Estimates, from a fitted model

# ML-estimated shear modulus [gigapascals]; ML-estimated atomic volume Ω [Å³]; ML-estimated thermal conductivity κ [W/(cm K)]
Na0.9Ca0.1Al0.968Mg0.032Si2O6: 84 10.13 0.054
Sr(HO)2: 19.6 11.96 0.08
Li3KPNO7: 22.1 11.56 0.014
LiCaN2: 44.6 11.92 0.079
Ag2Ni: 38.5 14.97 1.3
Mn2.43Co0.0047Fe0.4653Ca0.12Al1.98Si3O12: 96 9.83 0.043
Ta0.85W0.15C0.98: 215 10.83 0.31
BaMn(VO4)(OH): 31.7 12.99 0.017